Estimates, from a fitted model

For each compound: ML-estimated band gap [eV]; ML-estimated maximum zone-centre phonon frequency [cm⁻¹]; ML-estimated volume per atom [Å³]; ML-estimated bulk modulus [GPa]; ML-estimated thermal conductivity κ [W/(m K)]
Nd0.15Sm0.85CeI4 = 1.70 160 38.2 21.4 0.57
GaSb0.57As0.43 = 0.75 258 25.7 65 11.2
Cu2GeS2.58Se0.42 = 1.53 400 18.96 78 1.32
Hg5In2S8 [F-43m] = 1.51 323 24.4 47.8 0.96
ZnIn2Se3.34Te0.66 = 1.72 222 27.9 37.1 1.88
Ce3Pr3Gd3TaO16 = 2.83 686 14.87 136 1.56
Cs3Sb0.1Bi1.9Cl9 = 3.08 297 33.6 13.7 0.298
KSb3F10 = 5.15 568 16.76 20.9 0.89
Rb2CaO2 = 3.94 366 21.0 41.5 1.87
Rb6Ga9Ag3SnSe20 = 1.92 295 28.7 26.6 0.56
Rb1.56Ni0.37Ti7.63O16 = 2.81 910 12.44 139 2.04
Yb2Mn0.5Fe0.5S4 = 1.54 355 22.2 69 1.70
Sr2CdI2O2 = 3.55 457 24.6 36.5 1.43
Li3CaCrC3 = 1.07 1067 12.12 69 6.8
As0.98Ru0.02O2 = 3.01 951 13.98 33.9 3.04
Zr0.6Hf0.4O2 = 5.20 780 11.66 179 5.6